{"formula": "ScHf3N4", "sg": "P63/mmc", "xc": "ML-r2SCAN", "compression modulus [GPa]": 260}
{"formula": "Sn₄MgSr₁₂Te₁₅S₃ (001)", "sg": "P2₁/m, #11", "xc": "ML-r2SCAN+rVV10", "valence band maximum below the vacuum level [eV]": 4.59}